# A fitted model's guesses (not calculations)

ML-r2SCAN+rVV10 gives hexagonal MnSb(10-10) covered by β-Mg2V2O7(001) (remark: this method failed a lab check) a work of separation per unit area of 0.38 J m-2.

ML-r2SCAN+rVV10 gives cubic CoSi2(110) covered by B2 YAg(110) (remark: this method failed a lab check) a work of separation per unit area of 3.20 J m-2.

ML-r2SCAN+rVV10 gives orthorhombic SrTiO3(100) covered by cubic LiCl(100), lattice match 4 (remark: this method failed a lab check) a work of separation per unit area of 0.80 J m-2.

ML-r2SCAN+rVV10 gives hexagonal Sc2O2S(0001) covered by tetragonal FePt(001) (remark: this method failed a lab check) a work of separation per unit area of 1.40 J m-2.

ML-r2SCAN+rVV10 predicts that orthorhombic Nb3B4(001) covered by orthorhombic SrNbO3(010) (remark: this method failed a lab check) has a work of separation per unit area of 3.56 J m-2.

ML-r2SCAN+rVV10 predicts that orthorhombic Bi2SiO5(100) covered by monoclinic Sc2Si2O7(110) (remark: this method failed a lab check) has a work of separation per unit area of 1.47 J m-2.

ML-r2SCAN+rVV10 gives orthorhombic BaSiN2(010) covered by sulvanite-type Cu3TaTe4(100) (remark: this method failed a lab check) a work of separation per unit area of 0.77 J m-2.

ML-r2SCAN+rVV10 gives orthorhombic ScAlN2(110) [wurtzite (10-10)] covered by tetragonal Ba2CaWO6(001) (remark: this method failed a lab check) a work of separation per unit area of 1.99 J m-2.

ML-r2SCAN+rVV10 predicts that tetragonal Ti2N(110) covered by cubic RbBr(110) (remark: this method failed a lab check) has a work of separation per unit area of 1.02 J m-2.

ML-r2SCAN+rVV10 gives cubic ErNiSb(100) covered by tetragonal CuGaSe2(110) (remark: this method failed a lab check) a work of separation per unit area of 1.25 J m-2.

ML-r2SCAN+rVV10 gives monoclinic Pb2O3(10-1) covered by trigonal Ti3O(0001) (remark: this method failed a lab check) a work of separation per unit area of 5.79 J m-2.

ML-r2SCAN+rVV10 predicts that cubic Nb3Ge(100) covered by rutile RuO2(110) (remark: this method failed a lab check) has a work of separation per unit area of 4.91 J m-2.

ML-r2SCAN+rVV10 predicts that tetragonal PtS(112) covered by tetragonal CoSn2(100) (remark: this method failed a lab check) has a work of separation per unit area of 1.52 J m-2.

ML-r2SCAN+rVV10 gives antiperovskite K3AuO(110) covered by rock-salt NdS(100) (remark: this method failed a lab check) a work of separation per unit area of 0.72 J m-2.

ML-r2SCAN+rVV10 gives monoclinic BaBiO3(10-1) covered by trigonal Te(10-10) (remark: this method failed a lab check) a work of separation per unit area of 0.56 J m-2.

ML-r2SCAN+rVV10 predicts that trigonal Ni2In3(01-11) covered by monoclinic Ga4GeO8(001) (remark: this method failed a lab check) has a work of separation per unit area of 1.20 J m-2.

ML-r2SCAN+rVV10 gives cubic MgSe(100) covered by orthorhombic AuSn4(010) (remark: this method failed a lab check) a work of separation per unit area of 0.40 J m-2.

ML-r2SCAN+rVV10 gives cubic BaSiO3(110) covered by pyrochlore Gd2Ti2O7(110) (remark: this method failed a lab check) a work of separation per unit area of 1.28 J m-2.

ML-r2SCAN+rVV10 predicts that I-42d CuAlTe2(110) on I-42m Cu2HgSiTe4(001), fit 2 (remark: this method failed a lab check) has a work of separation per unit area of 0.40 J m-2.

ML-r2SCAN+rVV10 gives PbFCl-type CaHBr(001) covered by hexagonal Ti(0001) (remark: this method failed a lab check) a work of separation per unit area of 0.67 J m-2.

ML-r2SCAN+rVV10 gives P63/m LaBr3(10-10) on Fm-3m KCl(100) (remark: this method failed a lab check) a work of separation per unit area of 0.13 J m-2.

ML-r2SCAN+rVV10 gives tetragonal Fe2B(101) covered by monoclinic Hf2Te(001) (remark: this method failed a lab check) a work of separation per unit area of 2.20 J m-2.

ML-r2SCAN+rVV10 gives P-AuBr(001) covered by cubic NaF(100) (remark: this method failed a lab check) a work of separation per unit area of 0.19 J m-2.

ML-r2SCAN+rVV10 predicts that hexagonal CaIn2P2(0001) covered by half-Heusler LiZnN(110) (remark: this method failed a lab check) has a work of separation per unit area of 1.53 J m-2.